Estimates, from a fitted model

Columns: ML-estimated fundamental band gap [eV]; ML-estimated enthalpy of formation [eV/atom]; ML-estimated thermal conductivity [W/(cm K)]; ML-estimated optical dielectric constant
Cl8Nb4Se9 | 1.38 -1.02 0.0174 6.2
HoKTe2 | 2.36 -1.58 0.0194 6.0
GaBi0.1Sb0.9 | 0.44 -0.19 0.085 15.7
InTeSi | 1.23 -0.27 0.058 10.4
Te0.05W0.95CrO6 | 1.86 -1.79 0.0360 4.67
Ca3F2O4Zn2 | 4.58 -2.98 0.0297 3.15
AsCuP2Se6 | 1.55 -0.17 0.0176 9.4
Cu2GaHgO4 | 1.61 -1.09 0.0334 5.8